# Output of a DFT surrogate (not simulated directly)

[ML-r²SCAN] Cd2GeCN4 (space group P6_322): mean electron effective mass = 0.3 electron masses
[ML-r2SCAN+U] Ca7Mn3W2O16 (space group R3m): mean electron effective mass = 2.6 electron masses
[ML-r2SCAN+U] Bi2CuPdO6 (space group P2_1/c): mean electron effective mass = 1.5 electron masses
[ML-r2SCAN+U] MnS3Ta2(PO4)6 (space group R3): mean electron effective mass = 12 electron masses